Estimates, from a fitted model

Near room temperature, the ML-estimated atomic volume of Na2SiTeO6 is 11.71 Å³/atom. Near room temperature, the ML-estimated stiffness coefficient C12 of Cd3Y0.96Nb0.04 is 42.8 GPa.